Estimates for ideal, clean interfaces

| crystal | theory | remark | ideal work of separation [J/m²] |
|---|---|---|---|
| P63/mmc Hf(0001) on Fd-3m LaRu2(100) | ML-predicted r2SCAN+rVV10 | - | 4.15 |
| I-4 Ni3P(110) on Fm-3m Li2Te(111) | ML-predicted r2SCAN+rVV10 | this method failed a lab check: work of separation | 0.98 |
| hexagonal BaAg5(11-21)/trigonal Rb2PtC2(10-10) interface | ML-predicted r2SCAN+rVV10 | this method failed a lab check: work of separation | 0.55 |
| P63/mmc VP(10-10) on P4/nmm PaAs2(001) | ML-predicted r2SCAN+rVV10 | - | 1.26 |
| α-Pt2Si(112)/cubic InP(100) interface | ML-predicted r2SCAN+rVV10 | this method failed a lab check: work of separation | 2.15 |
| tetragonal CoPt(101)/monoclinic ScNbO4(010) interface | ML-predicted r2SCAN+rVV10 | this method failed a lab check: work of separation | 0.98 |
| orthorhombic ZrPtGe(001)/rhombohedral RbErS2(0001) interface | ML-predicted r2SCAN+rVV10 | this method failed a lab check: work of separation | 0.55 |